Estimates from a network trained on simulations for known or invented materials (not calculations):

Ca13Nb16O48 (0001) [P-3m1, #164]
functional: ML-r2SCAN meta-GGA
γ_surf: 0.94 J m-2

BaBi2 [Imma, #74]
functional: ML-r2SCAN meta-GGA
shear modulus μ: 14.9 GPa

BaSiP2 [I-42d], at 300 K
functional: ML-r2SCAN meta-GGA
lattice thermal conductivity κ_pure of isotopically pure material: 2.69 W/mK

Ca2Sn2As3 [C2/m, #12]
functional: ML-r2SCAN+rVV10
shear modulus μ: 25.2 GPa

Ta18B4Os2Ru11W3 [P-4, #81]
functional: ML-r2SCAN meta-GGA
predicted bandgap energy: 0.00 eV

GeBr2 [R-3m]
functional: ML-HSE06+D3
predicted bandgap energy: 2.85 eV

As in W at 600 K
functional: ML-r2SCAN meta-GGA
intergranular segregation free energy: -1.87 eV

Ti5Ta2Nb [Fmm2, #42]
functional: ML-r2SCAN meta-GGA
unscreened plasma frequency: 4.05 eV